According to ML-DFT-r2SCAN, the (11-22) surface of Dy4Tl5 [P63/mcm] has a work function φ of 3.60 eV.

According to ML-DFT-r2SCAN, ZnMgGeO$_4$ [Cm, No. 8] has an average linear thermal expansivity at T = 300 K of 5.5 ppm/K.

At the ML-r2SCAN+rVV10 level, S$_{0.4}$Se$_{0.37}$As$_{0.18}$Ti$_{0.05}$ glass (remark: a learned potential made the glass) shows a mass density of 3.45 g/cm³.

At the ML model of the study of adsorption in HSE06+D4 (starting from r2SCAN+rVV10's structures) level, the Sc$_2$Te$_2$Se (110) surface [Imm2, No. 44] shows a CO adsorption energy (HSE06+D4) of -0.74 eV.

At the ML-DFT-r2SCAN level, Au$_5$ZnSn [Fmmm, No. 69] shows an incompressibility of 115 GPa.

At the ML model of a learned potential level, strontium silicon oxynitride glass (Si/(Sr+Si) = 0.32, N/(N+O) = 0.07) shows a mass density of 4.01 g/cm³.

According to ML-DFT-r2SCAN, BaB$_2$O$_4$ [P6$_3$22, No. 182] has a total (electronic + ionic) dielectric constant of 7.2.

According to ML-DFT-HSE06, monoclinic KZnBH4I2 [#11] has an ε$_{inf}$ of 2.96.